These notes report only estimates from a machine-learned model of what the named methods would give, not calculations or measurements. Some random noise has been added.

For an extra Sc atom between lattice sites at the YGe (CrB type)/Si(111) interface (remark: an idealized interface), the dopant segregation energy (positive if the dopant prefers the semiconductor interior to every interface site) expected from ML-r2SCAN is -1.5 eV.
For an interstitial Ni atom at the C49-TiSi2/Ge(110) interface (remark: an idealized interface), ML-r2SCAN gives the segregation energy (final minus initial energy as the dopant leaves the semiconductor interior for the best interface site) as -1.4 eV.
The ML-r2SCAN data give the segregation energy (best interface site versus semiconductor bulk, negative values favour pile-up) for the Cu interstitial at the plane of contact between La and SiGe(110) (remark: an idealized interface) as -1.5 eV.
For the interface segregation energy (referenced to the dopant inside the semiconductor, negative if the best interface site attracts it) for the Na_i defect at the interface of Si(001) with an overlayer of Na (remark: an idealized interface), the ML-r2SCAN value is -1.4 eV.
As for Tl (hcp) on SiGe(001) with the Mg_Si substitutional defect at the interface (remark: an idealized interface), the segregation energy (best interface site versus semiconductor bulk, negative values favour pile-up) with ML-r2SCAN comes out at -1.2 eV.
If ML-r2SCAN is used for the As-on-Ge substitution placed at the amorphous Lu2O3-on-Ge(001) interface (remark: an idealized interface; a learned potential made the glass), the resulting segregation energy is -0.4 eV.
For YZn on Si(001) with the vanadium interstitial at the interface (remark: an idealized interface), ML-r2SCAN gives the minimum segregation energy (interface minus semiconductor interior, at the most favourable site) as -2.7 eV.
Using ML-r2SCAN, we find that the interface segregation energy (referenced to the dopant inside the semiconductor, negative if the best interface site attracts it) for one Mo atom in an interstitial position at the Si(001) face beneath a layer of Hf (remark: an idealized interface) is -2.1 eV.
The ML-r2SCAN result for the minimum segregation energy (interface minus semiconductor interior, at the most favourable site) of a substitutional Sb atom at the buried interface of Ga-covered Ge(001) (remark: an idealized interface) is -1.4 eV.
We report the ML-r2SCAN minimum segregation energy (interface minus semiconductor interior, at the most favourable site) for substitutional Sb at the plane of contact between NbNi3 and Si(001) (remark: an idealized interface) as -0.43 eV.
[ML-r2SCAN] The segregation energy (final minus initial energy as the dopant leaves the semiconductor interior for the best interface site) for interstitial Pt at the buried interface of WGe2 (MoSi2 type)-covered Si(001) (remark: an idealized interface) is about -2.1 eV.
If ML-r2SCAN is used for an extra Ti atom between lattice sites at the plane of contact between ScSb and Si(001) (remark: an idealized interface), the resulting segregation energy is -1.50 eV.
Turning to Ge on a host lattice site at the buried interface of NbCrN-covered Si(001) (remark: an idealized interface), the ML-r2SCAN interface segregation energy (referenced to the dopant inside the semiconductor, negative if the best interface site attracts it) amounts to about -0.07 eV.
